These calculated values have been blurred a little, so none is exact

## HfO2, interstitial Fe atom [+3], monoclinic, unpaired electrons: 3
approximate r2SCAN results
remark: If the spin changes on the way, to 5 unpaired electrons, the barrier in r2SCAN could be as low as 3.09 eV; If the spin changes on the way, to 5 unpaired electrons, the barrier in HSE06 could be as low as 2.86 eV
activation energy for migration (in all three dimensions): 3.33 eV

## TiSi2, C atom at an interstitial site, C54
approximate r2SCAN results
activation energy for migration (along [1 0 0]): 1.31 eV

## crystalline InGaZnO4, with Ga and Zn ordered in rows, tin substituting for indium next to a vacant oxygen site
approximate HSE06 results
binding energy with the Fermi level at mid-gap: -0.95 eV

## bixbyite Y2O3, Ca_Y-Hf_Y pair
approximate HSE06 results
binding energy for Ca_Y(0) + Hf_Y(+1) → Ca_Y–Hf_Y(+1): -0.19 eV

## diamond cubic Si, nearest-neighbour configuration of the Bi-on-Si substitution and P substituting for Si
approximate HSE06 results
binding energy of the +2 complex: -0.39 eV

## hexagonal La2O3, complex of Al in place of one La atom and Al substituting for La
approximate HSE06 results
remark: some electrons of Al_La–Al_La(-2) may be the host's own
0/-2 thermodynamic level (from VBM): 4.89 eV

## low quartz (SiO2), Al replacing a Si atom next to Ge at a Si site
approximate HSE06 results
binding energy associated with Al_Si(+1) + Ge_Si(0) → Al_Si–Ge_Si(+1): 0.09 eV

## tetragonal SrTiO3, La occupying one Sr site and Sc substituting for Ti on neighbouring sites
approximate HSE06 results
remark: sensitive to the host's soft mode; the perfect host can distort, which the reference lacks
binding energy (positive if they attract) (La_Sr(+1) + Sc_Ti(-1) → La_Sr–Sc_Ti(0)): 0.22 eV

## zinc-blende GaP, interstitial Pt atoms with charge 0
approximate HSE06 results
migration energy (in all three dimensions): 0.97 eV

## wurtzite ZnO, Na_Zn substitutional defect immediately neighbouring the Zn vacancy
approximate HSE06 results
transition level below conduction band (-2/-3): 1.09 eV

## diamond, Mg_C-C_i pair
approximate HSE06 results
stabilization energy of the pair in Mg_C(-2) + C_i(0) → Mg_C–C_i(-2): 2.59 eV

## zircon-type HfSiO4, La_Hf substitution next to a Si_Hf substitution
approximate HSE06 results
pair binding energy (La_Hf(-1) + Si_Hf(-1) → La_Hf–Si_Hf(-2)): -0.2 eV

## α-Al2O3, C atom occupying an Al site paired with C at an Al site
approximate HSE06 results
thermodynamic charge transition level (+3/+2) from the valence band: -0.28 eV

## garnet Y3Al5O12, Ge atom at an interstitial site, q = +4
approximate HSE06 results
remark: r2SCAN's barrier changed by -0.59 eV from the smaller supercell to the larger, so it may not be converged in the cell's size; In r2SCAN a form with the displaced host atom further from the guest, or the host further rearranged, lies up to 0.6 eV below the lowest compact form
activation energy for migration (in all three dimensions): 1.14 eV

## monoclinic ZrO2, O vacancy immediately neighbouring Sr occupying one Zr site
approximate HSE06 results
remark: at or just beyond a band edge in HSE06
energy of the -2/-3 transition above the valence band top: 5.3 eV

## alpha-GaN, one C atom in place of a host Ga atom paired with F substituting for N at nearest-neighbour distance
approximate HSE06 results
remark: the host may rearrange around C_Ga–F_N(-1); at or just beyond a band edge in HSE06
thermodynamic 0/-1 level above the valence band: 3.37 eV

## ZB GaAs, nearest-neighbor pair of a hydrogen interstitial and zinc replacing a gallium atom
approximate HSE06 results
complex binding energy with E_F at the valence band's top: 1.03 eV

## TiO2 (space group I41/amd), mobile interstitial S in charge state +2, anatase
approximate HSE06 results
migration barrier (in all three dimensions): 0.96 eV

## ZnS, Si(i), q = 0, zinc-blende
approximate HSE06 results
remark: At the highest saddle the closed shell isn't the lowest electronic state
activation energy for migration (in all three dimensions): 0.77 eV

## SiC (space group F-43m), Sn migration by the interstitial mechanism, 3C, charge +2
approximate r2SCAN results
remark: The final single points moved r2SCAN's barrier by +0.29 eV, so it depends on the k-points, or on which electronic state a run finds; In r2SCAN another form that isn't compact lies up to 0.3 eV below the one that the barrier counts from; At the lowest form or the saddle a carrier is only weakly bound, and spreads over much of the supercell; At the highest saddle the closed shell isn't the lowest electronic state
migration enthalpy (in all three dimensions): 3.97 eV

## AlN (space group P63mc), migration of interstitial In, wurtzite, charge +3
approximate r2SCAN results
remark: r2SCAN's barrier changed by +0.38 eV from the smaller supercell to the larger, so it may not be converged in the cell's size; In r2SCAN a form with the displaced host atom further from the guest, or the host further rearranged, lies up to 0.3 eV below the lowest compact form
migration barrier (within the (0 0 1) plane): 2.1 eV

## Ga2O3 (space group C2/m), scandium migration by the vacancy mechanism, β-phase, on Ga's site, paired with a vacancy of Ga, charge -3
approximate HSE06 results
remark: r2SCAN's barrier changed by -0.47 eV from the smaller supercell to the larger, so it may not be converged in the cell's size
migration barrier (along [0 1 0]): 1.71 eV

## CuAu-I ordered InGaAs2 (space group P-4m2), substitutional Sn on the In site adjacent to a single In vacancy, an ordered alloy
approximate HSE06 results
remark: Sn_In–v_In can rearrange into a lower defect; v_In can rearrange into a lower defect
binding energy (positive if they attract) (Sn_In(+1) + v_In(-1) → Sn_In–v_In(0)): -0.15 eV

## zinc-blende SiGe, nearest-neighbor pair of P replacing a Si atom and a P_Ge substitution, an ordered alloy
approximate HSE06 results
remark: P_Ge–P_Si(+2) can rearrange into a lower defect; P_Ge–P_Si can rearrange into a lower defect; P_Si(+1) can rearrange into a lower defect
binding energy (positive if they attract) (Fermi level at the valence band's top): -0.77 eV